Estimated by a model fitted to DFT

La2GeI2(0001) [R-3m] with a TaB2(10-11) [P6/mmm] overlayer
functional: ML-estimated r2SCAN+rVV10
remark: this method failed a lab check: work of separation
work of separation per unit area: 0.34 J/m^2

ZnSnP2(101) [I-42d] with a LaGa2(10-11) [P6/mmm] overlayer
functional: ML-estimated r2SCAN+rVV10
remark: this method failed a lab check: work of separation
work of separation per unit area: 1.45 J/m^2

I4/mcm Cr5B3(112) on C2/m As2Te3(001)
functional: ML-estimated r2SCAN+rVV10
remark: this method failed a lab check: work of separation
work of separation per unit area: 3.11 J/m^2

Cu3Au(111) on MoSi2(101) (molybdenum disilicide structure)
functional: ML-estimated r2SCAN+rVV10
remark: this method has passed no lab check, and failed one on pairs that react
interface separation energy: 3.15 J/m^2

P4/nmm PrOCl(001) on P42/nmc HgI2(001)
functional: ML-estimated r2SCAN+rVV10
work of separation per unit area: 0.19 J/m^2

Cmcm ZrGe2(010) on P-6m2 ZrTe(11-20)
functional: ML-estimated r2SCAN+rVV10
work of separation per unit area: 2.2 J/m^2

Cu2CdGeTe4(001) [I-42m] with a SiC(100) [F-43m] overlayer
functional: ML-estimated r2SCAN+rVV10
work of separation per unit area: 2.48 J/m^2

SrSn(001) [Cmcm] with a Tl(0001) [P6_3/mmc] overlayer
functional: ML-estimated r2SCAN+rVV10
work of separation per unit area: 0.89 J/m^2

TiS2(0001) [P-3m1] with a SmRh(110) [Pm-3m] overlayer
functional: ML-estimated r2SCAN+rVV10
remark: this method failed a lab check: work of separation
work of separation per unit area: 1.95 J/m^2

CdSe(110) [F-43m] with a ZnIn2Te4(100) [I-4] overlayer
functional: ML-estimated r2SCAN+rVV10
work of separation per unit area: 0.24 J/m^2

V3Sb(110) [Pm-3n] with a PtCoO2(01-12) [R-3m] overlayer
functional: ML-estimated r2SCAN+rVV10
work of separation per unit area: 4.21 J/m^2

Ag2BaSnSe4(001) [I222] with a Ba2ZnBi2(010) [Ibam] overlayer
functional: ML-estimated r2SCAN+rVV10
work of separation per unit area: 0.63 J/m^2

RbLuO2(0001) [R-3m] with a V2AlC(0001) [P6_3/mmc] overlayer
functional: ML-estimated r2SCAN+rVV10
remark: this method failed a lab check: work of separation
work of separation per unit area: 0.57 J/m^2

Al(111)–LaGaO3(100) interface
functional: ML-estimated r2SCAN+rVV10
remark: this method failed a lab check: a work of adhesion's change between two substrates
interface separation energy: 1.36 J/m^2

YPt2(110) [Fd-3m] with an YRh2(110) [Fd-3m] overlayer
functional: ML-estimated r2SCAN+rVV10
work of separation per unit area: 4.36 J/m^2

ScPt3(100) [Pm-3m] with a PrH2(111) [Fm-3m] overlayer
functional: ML-estimated r2SCAN+rVV10
work of separation per unit area: 3.17 J/m^2

KI(100) [Fm-3m] with a Cu2HgGeS4(001) [I-42m] overlayer
functional: ML-estimated r2SCAN+rVV10
work of separation per unit area: 0.3 J/m^2

F-43m GaSb(100) on Fm-3m PbF2(110)
functional: ML-estimated r2SCAN+rVV10
work of separation per unit area: 0.63 J/m^2

Ba3As2O8(0001) [R-3m] with a Cr2AlC(0001) [P6_3/mmc] overlayer
functional: ML-estimated r2SCAN+rVV10
remark: this method failed a lab check: work of separation
work of separation per unit area: 0.51 J/m^2

BaTiO3(110) [P4mm] with a NaRhO2(0001) [R-3m] overlayer
functional: ML-estimated r2SCAN+rVV10
work of separation per unit area: 0.86 J/m^2

InI(010) [Cmcm] with a WC(10-10) [P-6m2] overlayer
functional: ML-estimated r2SCAN+rVV10
remark: this method failed a lab check: work of separation
work of separation per unit area: 0.83 J/m^2

Pmmn CuTe(001) on Fm-3m CeO2(111)
functional: ML-estimated r2SCAN+rVV10
remark: this method failed a lab check: work of separation
work of separation per unit area: 0.34 J/m^2

AgCoO2(0001) [P6_3/mmc] with a Mg2Si(110) [Fm-3m] overlayer
functional: ML-estimated r2SCAN+rVV10
work of separation per unit area: 1.9 J/m^2

Fm-3m CdO(100) on Fm-3m PbTe(100)
functional: ML-estimated r2SCAN+rVV10
work of separation per unit area: 0.72 J/m^2

Fe3Si(111) [Fm-3m] with a LaS(100) [Fm-3m] overlayer
functional: ML-estimated r2SCAN+rVV10
work of separation per unit area: 1.82 J/m^2

P6/mmm NbB2(0001) on C2/c Ta2O5(110)
functional: ML-estimated r2SCAN+rVV10
remark: this method failed a lab check: work of separation
work of separation per unit area: 2.31 J/m^2

Re(0001)–Sr-terminated SrHfO3(010) interface
functional: ML-estimated r2SCAN+rVV10
remark: this method failed a lab check: a work of adhesion's change between two substrates
interface separation energy: 0.98 J/m^2

GaSe(0001) [P-6m2] with a Mn3Ga(001) [I4/mmm] overlayer
functional: ML-estimated r2SCAN+rVV10
remark: this method failed a lab check: work of separation
work of separation per unit area: 0.94 J/m^2

Na(110) [Im-3m] with a TiSb2(110) [I4/mcm] overlayer
functional: ML-estimated r2SCAN+rVV10
work of separation per unit area: 1.2 J/m^2

TiAlN2(001) [P4/mmm] [rock salt (100)] with a ZrSi2(021) [Cmcm] overlayer
functional: ML-estimated r2SCAN+rVV10
work of separation per unit area: 2.11 J/m^2

MgAu(110) [Pm-3m] with a ScPt(110) [Pm-3m] overlayer
functional: ML-estimated r2SCAN+rVV10
work of separation per unit area: 2.42 J/m^2

Ba3SiO5(112) [I4/mcm] with a Sc2S3(001) [Fddd] overlayer
functional: ML-estimated r2SCAN+rVV10
work of separation per unit area: 1.57 J/m^2